compound & symmetry & method & remark & result \\
\hline
Rb3TaCdTe5 & Imm2, no. 44 & ML-r²SCAN+rVV10 & - & cohesive energy 3.25 eV/atom \\
Zr2Cr3Ir & P6_3/mmc, no. 194 & ML-r2SCAN & - & Debye temperature 358 K \\
AuBiAs & P3, no. 143 & ML-r2SCAN & - & vibrational free energy (100 K) 6.4 meV/atom \\
SrCa(HfO3)2 & Pmc2_1, no. 26 & ML-r2SCAN & - & largest harvesting figure 0.78 GPa \\
Ca3Pd3Cu & P6_3mc, no. 186 & ML-r2SCAN & - & elastic constant (C11) 101 GPa \\
Pd3IrO7 & R-3m & ML-r2SCAN & - & magnetisation 0.052 T \\
Hf3IrZn2 & P4/mmm & ML-r2SCAN & - & highest plasma frequency 3.91 eV \\
HfZr3Ti8C12 & P-4m2 & ML-r2SCAN & - & highest phonon frequency 743 cm-1 \\
Mn7B3 & P6_3mc, no. 186 & ML-r2SCAN & - & mean interband ε2 from 800 to 2500 nm 48.9 \\
Ir2Si on an InAs(100) substrate & - & ML-r²SCAN with HSE06 band edges & this method failed a lab check & hole barrier 0.55 eV \\
IrSi3Bi2 & P1 & ML-r2SCAN & - & Poisson ratio 0.277 \\
K2Au2Se3SO16 & P-62m, no. 189 & ML-r2SCAN & - & vibrational free energy (100 K) 72.0 meV/atom \\
CeNb2N4 & Pnma, no. 62 & ML-r2SCAN & - & reflectance (650 nm) 37.0 % \\
TlBr2 & Pnna, no. 52 & ML-r²SCAN with spin–orbit coupling & - & valence spin splitting 0.00 meV \\
Zr6NiRu5 & Immm, no. 71 & ML-r2SCAN & - & daylight through a 10 nm film 23.6 % \\
CsSr2IO6 & R3 & ML-HSE06 & - & estimated band gap with spin-orbit coupling 4.34 eV \\